ML-r2SCAN+rVV10 predicts that Pr2O2Te(101) covered by YB6(111) (remark: this method failed a lab check) has an interface separation energy of 0.81 J m-2. ML-r2SCAN+rVV10 gives Sc2S3(001) covered by La2BiO2(101) (remark: this method failed a lab check) an interface separation energy of 1.15 J m-2. ML-r2SCAN+rVV10 predicts that t-HfO2(001) covered by LaB6(111) (remark: this method failed a lab check) has an interface separation energy of 1.09 J m-2. ML-r2SCAN+rVV10 gives Pm-3m TbMg(111) on I-42d CuInSe2(101) (remark: this method failed a lab check) an interface separation energy of 2.85 J m-2.